ML-r²SCAN+rVV10 gives amorphous lanthanum zinc oxide (La0.88Zn0.12O1.44) (remark: a learned potential made the glass) a formation energy of -3.45 eV/atom.
ML-r²SCAN+rVV10 gives amorphous ZrBHfON (26.9 at.% Zr, 7.9 at.% B, 4.8 at.% Hf, 30.8 at.% O and 29.6 at.% N) (remark: a learned potential made the glass) a formation energy of -2.48 eV/atom.
ML-r²SCAN+rVV10 predicts that amorphous Ge-Te-Se-S (27 at.% Te, 25 at.% Se and 11 at.% S, balance Ge) (remark: a learned potential made the glass) has a formation energy of -0.08 eV/atom.
ML-r²SCAN+rVV10 gives amorphous Ti74Nb15Y11 oxide (remark: a learned potential made the glass) a formation energy of -3.31 eV/atom.
ML-DFT (r2SCAN) predicts that amorphous Ti-Mo-Co (47 at.% Mo and 5 at.% Co, balance Ti) (remark: a learned potential made the glass) has a formation energy of 0.12 eV/atom.
ML-r²SCAN+rVV10 gives amorphous AlTaHfON (20 at.% Al, 8.4 at.% Ta, 8 at.% Hf, 56.6 at.% O and 7 at.% N) (remark: a learned potential made the glass) a formation energy of -3.06 eV/atom.
ML-r²SCAN+rVV10 gives amorphous Te-S-Zn-Sb (28 at.% S, 23 at.% Zn and 3 at.% Sb, balance Te) (remark: a learned potential made the glass) a formation energy of -0.22 eV/atom.
ML-DFT (r2SCAN) predicts that amorphous W71Si29 (remark: a learned potential made the glass) has a formation energy of 0.17 eV/atom.
ML-r²SCAN+rVV10 gives amorphous B66Al18Zn16 oxide (remark: a learned potential made the glass) a formation energy of -2.52 eV/atom.
ML-r²SCAN+rVV10 predicts that amorphous aluminum magnesium phosphorus oxide (Mg/(Al+Mg+P) = 0.3, P/(Al+Mg+P) = 0.13) (remark: a learned potential made the glass) has a formation energy of -3.06 eV/atom.
ML-r²SCAN+rVV10 gives amorphous gallium phosphorus zinc zirconium oxide (P/(Ga+P+Zn+Zr) = 0.33, Zn/(Ga+P+Zn+Zr) = 0.16, Zr/(Ga+P+Zn+Zr) = 0.12) (remark: a learned potential made the glass) a formation energy of -2.39 eV/atom.
ML-r²SCAN+rVV10 gives amorphous tin aluminum oxide (Al/(Sn+Al) = 0.36) (remark: a learned potential made the glass) a formation energy of -2.20 eV/atom.
ML-r²SCAN+rVV10 predicts that amorphous Al83W17 oxide (remark: a learned potential made the glass) has a formation energy of -2.97 eV/atom.
ML-r²SCAN+rVV10 predicts that amorphous Si-Se-Ge (25 at.% Se and 7 at.% Ge, balance Si) (remark: a learned potential made the glass) has a formation energy of -0.01 eV/atom.
ML-r²SCAN+rVV10 predicts that amorphous Te-Ge-Sb (26 at.% Ge and 20 at.% Sb, balance Te) (remark: a learned potential made the glass) has a formation energy of 0.04 eV/atom.
ML-r²SCAN+rVV10 predicts that amorphous yttrium calcium oxide (Ca/(Y+Ca) = 0.4) (remark: a learned potential made the glass) has a formation energy of -3.50 eV/atom.